compound	space group	method	result
film of P-4m2 InGaSb2(001) [zincblende (100)] on I4_1/amd CaCrO4(101)	-	ML-r²SCAN+rVV10 with HSE06 band edges	conduction band offset Ec(InGaSb2) − Ec(CaCrO4) 0.16 eV
Sr3Si2Sn9	Immm	ML-r2SCAN	interband ε2 at 1.5 eV 30.9